Estimated by a model fitted to DFT

anatase titania, carbon interstitial next to the potassium interstitial by surrogate HSE06 (remark: shallow levels aren't counted) -> (+1/+2) charge transition level above the VBM 3.3 eV
α-aluminium oxide [R-3c], substitutional fluorine on the oxygen site next to substitutional tin on the aluminum site by ML-estimated HSE06 -> complex binding energy (> 0 is attractive) for F<sub>O</sub><sup>-1</sup> + Sn<sub>Al</sub><sup>-1</sup> ⇌ (F<sub>O</sub>-Sn<sub>Al</sub>)<sup>-2</sup> 1.99 eV
InGaZnO4 [P2/m], W on In's site next to interstitial F, an ordered alloy by ML-HSE06 -> complex binding energy (> 0 is attractive) for Fermi level at the valence band maximum -0.06 eV
baddeleyite-type hafnium dioxide, substitutional arsenic on the hafnium site next to substitutional nitrogen on the oxygen site by surrogate HSE06 -> complex binding energy (> 0 is attractive) for Fermi level at the conduction band minimum -0.63 eV
wurtzite gallium(III) nitride, substitutional fluorine on the nitrogen site next to substitutional yttrium on the gallium site by ML-predicted HSE06 (remark: shallow levels aren't counted) -> (0/+2) charge transition level above the VBM 2.54 eV
LiTaO3 [R3c], Ca migration by the interstitial mechanism, rhombohedral, charge +2 by surrogate HSE06 -> migration barrier 2.02 eV
4H-silicon carbide [P6<sub>3</sub>mc], substitutional fluorine on the carbon site next to interstitial silicon by ML-predicted HSE06 (remark: shallow levels aren't counted) -> (+1/+2) charge transition level above the VBM 0.76 eV
hafnium orthosilicate [I4<sub>1</sub>/amd], interstitial ruthenium diffusion, zircon-type, charge state +4 by ML-estimated HSE06 -> migration barrier 1.47 eV
diamond-cubic germanium, substitutional silicon dopant next to a substitutional zinc dopant by surrogate HSE06 -> complex binding energy (> 0 is attractive) for Si<sub>Ge</sub><sup>0</sup> + Zn<sub>Ge</sub><sup>-2</sup> ⇌ (Si<sub>Ge</sub>-Zn<sub>Ge</sub>)<sup>-2</sup> -0.05 eV
diamond cubic silicon, substitutional palladium dopant next to a substitutional platinum dopant by ML-predicted HSE06 (remark: shallow levels aren't counted) -> (+1/+2) charge transition level above the VBM 0.06 eV
WS2 [P63/mmc], La migration by the interstitial mechanism, bulk 2H, charge +3 by ML-predicted r2SCAN -> migration barrier 1.58 eV
ceria (CeO2) [Fm-3m], Al on Ce's site next to a vacancy of O by ML-estimated HSE06 (remark: shallow levels aren't counted) -> (+1/+2) charge transition level below the CBM 2.73 eV
cubic Y2O3 [Ia-3], Mg on Y's site next to interstitial H by ML-predicted HSE06 -> complex binding energy (> 0 is attractive) for Mg<sub>Y</sub><sup>0</sup> + H<sub>i</sub><sup>+1</sup> ⇌ (Mg<sub>Y</sub>-H<sub>i</sub>)<sup>+1</sup> 0.39 eV
HZO [Pc], substitutional indium on the zirconium site next to substitutional sodium on the hafnium site, ordered alloy structure by estimated HSE06 -> complex binding energy (> 0 is attractive) for In<sub>Zr</sub><sup>-1</sup> + Na<sub>Hf</sub><sup>+1</sup> ⇌ (In<sub>Zr</sub>-Na<sub>Hf</sub>)<sup>0</sup> 0.78 eV
monoclinic zirconium oxide, substitutional copper on the zirconium site next to substitutional yttrium on the zirconium site by ML-estimated HSE06 -> complex binding energy (> 0 is attractive) for neutral defects 1.15 eV
bixbyite In2O3 [Ia-3], C on O's site next to Cl on O's site by surrogate HSE06 -> complex binding energy (> 0 is attractive) for C<sub>O</sub><sup>+4</sup> + Cl<sub>O</sub><sup>+1</sup> ⇌ (C<sub>O</sub>-Cl<sub>O</sub>)<sup>+5</sup> -1.08 eV
2H-MoS2 [P63/mmc], C on Mo's site next to Fe on Mo's site by surrogate HSE06 (remark: shallow levels aren't counted) -> (−2/−1) charge transition level above the VBM 1.09 eV
β-Ga2O3 [C2/m], F on O's site next to interstitial Ni by ML-estimated HSE06 -> complex binding energy (> 0 is attractive) for neutral defects 0.21 eV
wurtzite aluminum nitride [P6<sub>3</sub>mc], substitutional oxygen on the nitrogen site next to the lithium interstitial by ML-predicted HSE06 (remark: shallow levels aren't counted) -> (0/+2) charge transition level above the VBM 4.1 eV
diamond (carbon), substitutional boron dopant next to the lithium interstitial by estimated HSE06 -> complex binding energy (> 0 is attractive) for neutral defects 6.13 eV
tantalum metal [Im-3m], tantalum-vacancy-assisted migration of tantalum-site selenium, bcc by ML-estimated r2SCAN -> migration barrier 1.18 eV
CuAu-I ordered InGaAs<sub>2</sub> [P-4m2], substitutional cadmium on the indium site next to substitutional tellurium on the arsenic site, ordered alloy structure by estimated HSE06 -> complex binding energy (> 0 is attractive) for neutral defects 1.03 eV
MgO [Fm-3m], Ti on Mg's site next to interstitial O by ML-HSE06 -> complex binding energy (> 0 is attractive) for Fermi level at the valence band maximum -0.76 eV
zinc-blende gallium(III) arsenide, substitutional tantalum on the gallium site next to the vanadium interstitial by estimated HSE06 -> complex binding energy (> 0 is attractive) for Ta<sub>Ga</sub><sup>+1</sup> + vanadium<sub>i</sub><sup>+1</sup> ⇌ (Ta<sub>Ga</sub>-vanadium<sub>i</sub>)<sup>+2</sup> 0.13 eV
wurtzite zinc(II) oxide [P6<sub>3</sub>mc], substitutional gallium on the zinc site next to substitutional germanium on the zinc site by estimated HSE06 -> complex binding energy (> 0 is attractive) for Fermi level in the middle of the gap -0.94 eV
zinc-blende indium(III) phosphide, substitutional cadmium on the indium site next to substitutional tantalum on the indium site by ML-estimated HSE06 -> complex binding energy (> 0 is attractive) for Fermi level at the conduction band minimum 0.2 eV
LaAlO3 [R-3c], vanadium migration by the interstitial mechanism, rhombohedral, charge +2 by ML-estimated HSE06 -> migration barrier 1.95 eV
stannic oxide [P4<sub>2</sub>/mnm], interstitial sulfur diffusion, rutile, charge state -2 by estimated r2SCAN -> migration barrier 0.47 eV
zinc-blende ZnS [F-43m], Li on Zn's site next to interstitial Fe by ML-predicted HSE06 (remark: shallow levels aren't counted) -> (0/+1) charge transition level above the VBM 1.4 eV
hexagonal boron nitride, substitutional gallium on the nitrogen site next to substitutional sodium on the boron site by ML-estimated HSE06 -> complex binding energy (> 0 is attractive) for neutral defects 5.35 eV
β-Si3N4 [P63/m], Be on Si's site next to interstitial C by surrogate HSE06 -> complex binding energy (> 0 is attractive) for Be<sub>Si</sub><sup>-1</sup> + C<sub>i</sub><sup>+2</sup> ⇌ (Be<sub>Si</sub>-C<sub>i</sub>)<sup>+1</sup> 3.82 eV
germanium oxide [P3<sub>1</sub>21], interstitial gallium diffusion, α-quartz, charge state -1 by surrogate r2SCAN -> migration barrier 1.26 eV